Estimates, from a fitted model

Each compound, then its ML-estimated band-gap energy [eV]
Zn₀.₉Cd₀.₁I₂ | 4.0
SmCsSe₂ | 2.9
monoclinic FeN₁.₈P₀.₂C₂S₂ [C2/m] | 3.1
cubic K₃NbS₄ [P4̄3m] | 3.2
ErPd₀.₉₆Sb₀.₉₇Si₀.₀₃ | 0.21
C3Hf2H5BrO | 3.0
In₅Cd₄RbSe₁₂ | 1.7
Al₀.₄Ga₀.₆As | 1.9
Li2GePbS3.4Te0.6 | 2.0
TlGa5S8 | 3.0
ScLiBaTe₃ | 1.5
Ba₂FeAg₂Se₂O₂ | 1.3
CsSiTaS₅ | 2.0
TlSnI₃ | 1.9